{"formula": "ZnBe2N2", "sg": "Cmc21", "case": "(100) surface", "xc": "ML-DFT (r2SCAN)", "surface energy per unit area [J/m2]": 1.5}
{"formula": "Ni13Ir8Al2B6", "sg": "Fm-3m", "case": "(311) surface", "xc": "ML-DFT (r2SCAN)", "surface energy per unit area [J/m2]": 2.4}
{"formula": "molybdenum rhodium phosphide (MoRhP)", "sg": "No. 62", "case": "(411) surface plane", "xc": "ML-DFT (r2SCAN)", "surface energy per unit area [J/m2]": 2.1}
{"formula": "Mo2CaSi2N (112) surface", "sg": "No. 123", "xc": "ML-DFT (r2SCAN)", "surface energy per unit area [J/m2]": 1.6}
{"formula": "Hf6C3Rh5 (01-12) surface", "sg": "No. 164", "xc": "ML-DFT (r2SCAN)", "surface energy per unit area [J/m2]": 1.9}
{"formula": "Be12P7Te2 (20-1) surface", "sg": "No. 8", "xc": "ML-DFT (r2SCAN)", "surface energy per unit area [J/m2]": 0.5}
{"formula": "indium titanium oxide (In4Ti3O12)", "sg": "No. 2", "case": "(01-1) surface plane", "xc": "ML-DFT (r2SCAN)", "surface energy per unit area [J/m2]": 1.0}
{"formula": "Sc2PtAu", "sg": "Fm-3m", "case": "(211) surface", "xc": "ML-DFT (LDA)", "surface energy per unit area [J/m2]": 1.6}